Please note that all values here are machine-learned estimates of the indicated method's results, not actual calculations or measurements. Some random noise has been added.

The entry for the Pb(111)/YF$_3$(111) interface after the addition of 7.6 atoms/nm² of N (remark: not checked against measurements) records the ML-r²SCAN relaxed separation work (lower of the values for leaving the impurity on the film or on the substrate) as about 0.51 J m⁻².
For the Al(001)/TaSi$_2$(0001) boundary decorated with a sheet density of 8.1e14 H atoms per cm² (remark: not checked against measurements), the relaxed interfacial work of separation expected from ML-r²SCAN is 1.5 J m⁻².
For the Os(0001)/tetragonal zirconia-structured HfO$_2$(101) boundary decorated with 13.4 atoms of N per square nanometre (remark: not checked against measurements), ML-r²SCAN gives the relaxed separation work as about 0.07 J m⁻².
Density functional theory with ML-r2SCAN+rVV10 puts the relaxed separation work for the Ta(110)/BaO(110) interface with 0.82 ML of Mg (remark: this method failed a lab check: a work of adhesion's change between two substrates) at 1.54 J m⁻².
ML-r²SCAN | Ag(111) on C49-structured TiSi$_2$(111) with 12.6 atoms of F per square nanometre between them (remark: not checked against measurements) | work of separation | 0.3 J m⁻²
Based on ML-r2SCAN+rVV10, the separation energy per unit area (after relaxation, impurity kept on the side that minimizes the energy) for a film of Mo(110) on tetragonal zirconia-structured ZrO$_2$(101) with 10.3 atoms of Cl per square nanometre at the interface (remark: this method failed a lab check: a work of adhesion's change between two substrates) is estimated at about 0.4 J m⁻².
